{"formula": "CsMgTaO4", "sg": "I-4", "xc": "ML-DFT (r2SCAN)", "hole effective mass [mₑ]": 7.3}
{"formula": "orthorhombic C6H10O2S", "sg": "Pnma, no. 62", "xc": "ML-DFT (r2SCAN)", "hole effective mass [mₑ]": 7.3}